Surrogate-model predictions

Crystal	Theory	Remark	Result
Pm-3m YB6(111) on Fm-3m BaF2(111)	ML-estimated r2SCAN+rVV10	this method failed a lab check: work of separation	work of separation per unit area 0.72 J m-2
ZrTe(11-20)/BaSe(100) interface	ML-estimated r2SCAN+rVV10	this method failed a lab check: work of separation	work of separation per unit area 0.51 J m-2
Ag2GeS3(110)/hexagonal MoTe2(0001) interface	ML-estimated r2SCAN+rVV10	-	work of separation per unit area 0.3 J m-2
P4/mmm FePt(100) on C2/c SnNb2O6(100)	ML-estimated r2SCAN+rVV10	this method failed a lab check: work of separation	work of separation per unit area 1.3 J m-2
LaMg(100)/Cu3Au(100) interface	ML-estimated r2SCAN+rVV10	-	work of separation per unit area 2.48 J m-2
InGaSb2(100) [zincblende (110)]/cubic LaAlO3(110) interface	ML-estimated r2SCAN+rVV10	-	work of separation per unit area 0.82 J m-2
I4/mcm Mo2B(001) on Pm-3m Fe4N(100)	ML-estimated r2SCAN+rVV10	-	work of separation per unit area 6.51 J m-2
In(001)/NaF(100) interface	ML-estimated r2SCAN+rVV10	this method failed a lab check: work of separation	work of separation per unit area 0.29 J m-2
PrMg(100)/Rb2PtC2(10-10) interface	ML-estimated r2SCAN+rVV10	this method failed a lab check: work of separation	work of separation per unit area 0.25 J m-2
Cmcm YGe3(010) on P63/mmc WSe2(0001)	ML-estimated r2SCAN+rVV10	this method failed a lab check: work of separation	work of separation per unit area 1.18 J m-2
Fd-3m Ge(100) on I-4 ZnAl2Se4(100)	ML-estimated r2SCAN+rVV10	-	work of separation per unit area 0.86 J m-2
V3B4(110)/fcc Co(111) interface	ML-estimated r2SCAN+rVV10	-	work of separation per unit area 4.52 J m-2
hexagonal MoTe2(0001)/SrHBr(001) interface	ML-estimated r2SCAN+rVV10	-	work of separation per unit area 0.22 J m-2
Mg2Sn(111)/SbI3(0001) interface	ML-estimated r2SCAN+rVV10	-	work of separation per unit area 0.38 J m-2
Cmcm YGe3(010) on Im-3m Ta(100)	ML-estimated r2SCAN+rVV10	-	work of separation per unit area 4.4 J m-2
Im-3m Mo(110) on Fd-3m ZnAl2O4(100)	ML-estimated r2SCAN+rVV10	this method failed a lab check: work of separation	work of separation per unit area 2.59 J m-2
PbTi3O7(100)/Rb2S(110) interface	ML-estimated r2SCAN+rVV10	-	work of separation per unit area 1.02 J m-2
PmPo(100)/Cu(111) interface	ML-estimated r2SCAN+rVV10	-	work of separation per unit area 1.84 J m-2
PtSi(100)/Ti2GaC(0001) interface	ML-estimated r2SCAN+rVV10	-	work of separation per unit area 4.47 J m-2
Cr2AlC(0001)/Ac(100) interface	ML-estimated r2SCAN+rVV10	-	work of separation per unit area 2.75 J m-2
1T'-MoTe2(001)/Au(100) interface	ML-estimated r2SCAN+rVV10	-	work of separation per unit area 0.97 J m-2
P4/mmm FePt(101) on Fm-3m Rh(100)	ML-estimated r2SCAN+rVV10	-	work of separation per unit area 4.32 J m-2
P63/mmc Ho(0001) on Pm-3n Cr3Si(110)	ML-estimated r2SCAN+rVV10	-	work of separation per unit area 4.14 J m-2
Be(0001)/LaOBr(001) (matlockite type) interface	ML-estimated r2SCAN+rVV10	this method failed a lab check: a work of adhesion's change between two substrates	interface separation energy 0.19 J m-2
AlB2-type YSi2(11-20)/Pb(110) interface	ML-estimated r2SCAN+rVV10	-	work of separation per unit area 0.96 J m-2
TaB2(10-11)/NbRu(111) interface	ML-estimated r2SCAN+rVV10	-	work of separation per unit area 4.07 J m-2
Au(111)/BaSnF6(01-12) interface	ML-estimated r2SCAN+rVV10	this method failed a lab check: work of separation	work of separation per unit area 0.36 J m-2
Mo2GaC(10-10)/GdSb(100) interface	ML-estimated r2SCAN+rVV10	-	work of separation per unit area 1.84 J m-2
MgTe(11-20)/AgCl(100) interface	ML-estimated r2SCAN+rVV10	-	work of separation per unit area 0.58 J m-2
P63mc Ru7B3(0001) on Fd-3m C(111)	ML-estimated r2SCAN+rVV10	this method failed a lab check: work of separation	work of separation per unit area 6 J m-2
NiAl(110)/Al2O3(0001) (corundum structure) interface	ML-estimated r2SCAN+rVV10	this method failed a lab check: a work of adhesion's change between two substrates	interface separation energy 1.34 J m-2
Mg(0001) on CaWO4(112) (scheelite structure)	ML-estimated r2SCAN+rVV10	this method failed a lab check: a work of adhesion's change between two substrates	interface separation energy 0.63 J m-2